Wherever a method is named below, the value is a machine-learned estimate of what it would give, not a calculation or measurement. Some random noise has been added.

Evaluating the binding energy (positive if they attract) (between neutral defects) for a Nb interstitial adjacent to a Hf interstitial in MgO with ML-DFT-HSE06 gives about 4.6 eV.
The ML-DFT-HSE06 prediction for the binding energy E_b (energy released on pairing) for neutral defects of Ag at an interstitial site paired with Mn at an interstitial site in θ-alumina (C2/m) is 0.12 eV.
Within ML-DFT-HSE06, the binding energy (positive if they attract) (between neutral defects) for the complex formed by a sodium-on-silicon substitution and an interstitial tungsten atom in zircon-type hafnium silicate comes to 9.9 eV.
The predicted binding energy of the complex (energy cost of separating the pair) for neutral defects for Ag on Ca's site next to interstitial Ti in CaF2 (Fm-3m), using ML-DFT-HSE06, is about 7.46 eV.
For a pair made of a substitutional indium impurity at the zinc site and a substitutional zirconium impurity at the zinc site in ZnSe, ML-DFT-HSE06 gives the binding energy (positive if they attract) (between neutral defects) as about 0.5 eV.
Modelling the complex formed by Ba at a substitutional site and Cd at a substitutional site in C (Fd-3m) with ML-DFT-HSE06, one finds that the pair binding energy for neutral defects (energy cost of separating the pair) is 1.6 eV.
With exchange and correlation described by ML-DFT-HSE06, the association energy for neutral defects (positive = bound) for a pair made of substitutional vanadium on the Mo site and substitutional P on the S site in molybdenite (MoS2) (P63/mmc, hexagonal) is -0.04 eV.
Applied to the Pt–Cl complex (Pt(i)–Cl(i)) in wurtzite GaN (P63mc, No. 186), ML-DFT-HSE06 gives the complex binding energy (energy cost of separating the pair) for neutral defects as 2.6 eV.
The ML-DFT-HSE06 data give the pair binding energy (energy released on pairing) for neutral defects for the Cr-Fe pair (Cr_i–Fe_i) in quartz-type GeO2 as 1.02 eV.
Property: pairing energy for neutral pair from neutral constituents (energy cost of separating the pair); system: a nearest-neighbor Sc$_{\mathrm{i}}$–S$_{\mathrm{Se}}$ pair in zinc-blende ZnSe (F$\bar{4}$3m); ML-DFT-HSE06 value: about 0.97 eV.
[ML-DFT-HSE06] The binding energy (energy released on pairing) for neutral pair from neutral constituents for a H–H defect pair (Hᵢ–H(S)) in cubic ZnS is 3.3 eV.
The short answer is that the ML-DFT-HSE06 pair binding energy (neutral defects, positive = bound) for In on W's site next to interstitial Cl in 2H-WSe2 (P63/mmc) is 0.6 eV.
When Fe at an interstitial site next to Sc at an interstitial site in monoclinic HfO2 is treated with ML-DFT-HSE06, the binding energy (positive if they attract) (between neutral defects) is about 0.12 eV.
Evaluating the binding energy (positive if they attract) (between neutral defects) for Br_O–C_O in cuprite (Cu2O) with ML-DFT-HSE06 gives about 2.35 eV.
